ML-PBEsol gives the SrCu2Zn2 (1 0 2) surface (I4/mmm) a work function of 3.22 eV.
ML-r²SCAN gives the NbAg6Pt3W2 (01-15) surface (R3) a work function of 4.55 eV.
ML-r²SCAN+rVV10 gives the (210) surface of TiSn (Pnma) a work function of 4.36 eV.
ML-r²SCAN gives the (112) surface of Co8In2Sn (C2/m) a work function of 4.54 eV.
ML-r²SCAN gives the InMo6Te6 (3 1 -2) surface (C2/m) a work function of 4.83 eV.
ML-r²SCAN+rVV10 predicts that the Hf2O (1 3 1) surface (Fmmm) has a work function of 3.70 eV.
ML-r²SCAN predicts that the Ir3In2S2 (0001) surface (R-3m) has a work function of 4.74 eV.
ML-r²SCAN gives the SrGa4Pd (0 0 1) surface (Pmma) a work function of 2.86 eV.